Estimates, from a fitted model

# ML-estimated elastic constant C12 [GPa]
Mn0.3944Ni0.0986Fe2.473O4 (Fd-3m) is 150
Tl2Zn3F12 is 45
F2 is 3.6
Rb2NaSbCl6 is 12
Cu3P2Br12 is 12
Co0.52Pd0.48 is 110